Within ML-DFT-r2SCAN, the (001) surface of AgC2N5 (P21/c) is found to have an ionization energy of 6.56 eV.
Within ML-DFT-r2SCAN, NaMg$_6$InO$_8$ (#225) is found to have a hole mass of 2.27 m_e.